Estimates from a network trained on simulations for known or invented materials.

1. NiPtY2 (Pmn21, #31): ML-DFT (r2SCAN) elastic constant (C66) 37.0 GPa
2. Ta3Mn2Ru (P4/mmm): ML-DFT (r2SCAN) elastic constant (C66) 99.4 GPa
3. FeO8VW2 (P2/c, #13): ML-r²SCAN+U elastic constant (C66) 69.6 GPa
4. As7LaNi4Zr3 (I4/m, #87): ML-DFT (r2SCAN) elastic constant (C66) 52.7 GPa
5. AsFHfO4 (C2/m, #12): ML-DFT (r2SCAN) elastic constant (C66) 36.6 GPa
6. NbCuTe4 (P21/c): ML-r²SCAN+rVV10 elastic constant (C66) 29.4 GPa
7. Hf4Ru5Y (P4/mmm, #123): ML-DFT (r2SCAN) elastic constant (C66) 76.1 GPa
8. F8LaNa2Sr (I-4m2, #119): ML-DFT (r2SCAN) elastic constant (C66) 20.7 GPa